- Cu1 Eu1 Nd1 S3 (space group Pnma, No. 62): ML-r2SCAN mean sound speed 2.88 km/s